Approximate values from a learned model (not first-principles results)

BaCdCoF6 in P-31c by ML-r2SCAN+U and HSE06 => elastic modulus c12 61 GPa
IrPdSn12Sr2 in Pmma by ML-r2SCAN => elastic modulus c12 40 GPa
Cd11La3 in Immm by ML-r2SCAN => elastic modulus c12 48 GPa
PtRuZn6 in Fm-3m by ML-r2SCAN => elastic modulus c12 139 GPa
ordered Mn2In2Se2.5Te2.5 in P1 by ML-r2SCAN+rVV10 => elastic modulus c12 26 GPa
Al4NiSr in Pmma by ML-r2SCAN => elastic modulus c12 51 GPa
BaIrLaGe2 in P4/nmm by ML-r2SCAN => elastic modulus c12 45 GPa
ordered Sr0.75Ca0.25Ag6As2 in P4/m by ML-r2SCAN => elastic modulus c12 56 GPa
CrF5Yb2 in P-1 by ML-r2SCAN+U => elastic modulus c12 48 GPa
V3Cu2Pt6Se4S6 in P4/nmm by ML-r2SCAN => elastic modulus c12 50 GPa
ordered Hf0.5Ti0.5Mn in P4/mmm by ML-r2SCAN => elastic modulus c12 44 GPa
O6PbSi2 in C2/c by ML-r2SCAN => elastic modulus c12 47 GPa
Ca2PbO3 in Immm by ML-r2SCAN => elastic modulus c12 46 GPa
Cu4Se in Fdd2 by ML-r2SCAN => elastic modulus c12 79 GPa
Ge3Ni6PdSc12Zn2 in Imm2 by ML-r2SCAN => elastic modulus c12 71 GPa
B2O6SnSr in R-3 by ML-r2SCAN => elastic modulus c12 98 GPa